Al-terminated 211 MAX-structured V2AlC (0001)/Au (111) interface by ML-r²SCAN+rVV10 (remark: this method failed a lab check) -> work of separation 3.1 J/m²
MgTe/MgSe0.3125Te0.6875 on CdTe(110) by ML-HSE06 + SOC (remark: this method failed a lab check) -> hole barrier from the first layer into the second 0.0 eV
Y7Ti4Cu2IrS4O35 in P4/m, (Ti_Y + Y_Ti) defect complex, charge: 0 by ML-r2SCAN -> energy to exchange two nearby atoms 2.0 eV
SrCeLi2Br8 in P-1 by ML-r²SCAN+rVV10 -> formation energy -1.9 eV/atom